Surrogate-model predictions for materials that may not exist

Task: estimate the ML-r²SCAN result for CsGa3 intermetallic (I-4m2, #119).
Answer: vibrational contribution to the free energy at 50 K 20.8 meV per atom

Task: estimate the ML-HSE06 result for Rb2Ba3Cu2Ti2S10 (C2/m, #12).
Answer: real part of the refractive index 2.25